These calculated values have been blurred a little, so none is exact.

The short answer is that the approximate r2SCAN with HSE06 band edges electron barrier for the AlN(0001)–NiGa interface (remark: this method failed its lab check) is 3.25 eV.
As for the 4H-SiC(000-1)–YNi₃ interface (remark: this method failed its lab check), the electron barrier with approximate r2SCAN with HSE06 band edges comes out at 0.75 eV.
We report the approximate r2SCAN with HSE06 band edges electron barrier for Y on AlP(001) (remark: this method failed a lab check: a barrier's change between two contacts on one III–V crystal; this method failed a lab check: a barrier's change between two nitrides or other such compounds on Si or Ge) as -0.5 eV.
Within the approximate r2SCAN with HSE06 band edges approximation, the electron barrier for the Si(110)–Zr₂Si interface, with Ag segregated at the interface (remark: this method failed its lab check) takes the value 0.5 eV.
Q: What is the approximate r2SCAN+rVV10 with HSE06 band edges electron barrier for Ti₂AlC(0001)/GaP(110) (remark: this method failed a lab check: a barrier's change between two metals on one substrate)? A: 1.07 eV.
The electron barrier for TiGa₃(112)/Ca₂Ga₂O₅(010) (remark: this method failed a lab check: a barrier's change between two metals on one substrate), according to approximate r2SCAN+rVV10 with HSE06 band edges, is about 0.55 eV.
Next is a Co(0001) coating on NaF(110), where approximate r2SCAN+rVV10 with HSE06 band edges puts the electron barrier at 3.19 eV.
Approximate r2SCAN with HSE06 band edges predicts the electron barrier for the AlSb(001)–VRh interface (remark: this method failed its lab check) to be 1.32 eV.
The value we adopt for the approximate r2SCAN with hybrid band edges electron barrier of GaAs with an a-ScYO₃ overlayer (remark: a learned potential made the glass; this method failed its lab check) is about 2.10 eV.
In approximate r2SCAN+rVV10 with HSE06 band edges, the electron barrier associated with the Ca₂N–ML WSSe (S side down) interface (remark: this method failed a lab check: a barrier's change between two contacts, against spectra) is 0.39 eV.
The short answer is that the approximate r2SCAN+rVV10 with HSE06 band edges electron barrier for a Ni(111) coating on polar orthorhombic hafnia-type ZrO₂(210) is about 2.44 eV.
The approximate r2SCAN+rVV10 with HSE06 band edges value of the electron barrier for a Cu(111) coating on ZnF₂(100) is about 2.03 eV.
